Rough figures, taken from calculations and perturbed at random.

What does approximate hybrid DFT (HSE06) give for the pairing energy (positive = bound) for (Zr_Sc-Zr_Sc)¹⁻ formed from Zr_Sc¹⁻ + Zr_Sc⁰ of a Zr–Zr defect pair (Zr_Sc–Zr_Sc) in cubic scandium(III) oxide? 0.0 eV.
Q: What is the approximate r²SCAN+rVV10 with HSE06 band edges n-type SBH for Hf(0001) on BeO(10−10) (wurtzite structure)? A: about 4.46 eV.
Within the approximate hybrid DFT (HSE06) approximation, the E(Ge site, interior of Ge) − E(main interface site) for Te substituting for Ge or Si at the interface of Ge grown on Si0.25Ge0.75(001) (sheet concentration of 1.59×10¹⁴ atoms/cm²) (remark: the alloy is an ordered stand-in) takes the value 0.07 eV.
The approximate DFT (r2SCAN) value of the Em (3D) for interstitial Cu diffusion in lanthanum aluminum oxide (R-3c, #167, rhombohedral, q=+2, unpaired electrons: 1) is about 1.69 eV.
Property: pairing energy (positive = bound) for (Al_Y-O_i)⁰ formed from Al_Y⁰ + O_i⁰; system: an Al–O defect pair (Al_Y–O_i) in C-type yttrium(III) oxide; approximate DFT (r2SCAN) value: 0.49 eV.
